# Surrogate-model predictions (not simulated directly)

1. Cs₂Sr₃H₈ (C2/m): ML-HSE06 estimated band gap 3.73 eV
2. Rh₂P contact on GaN (0001): ML-r2SCAN with HSE06 band edges (remark: this method failed a lab check) E_c − E_F at the interface 0.89 eV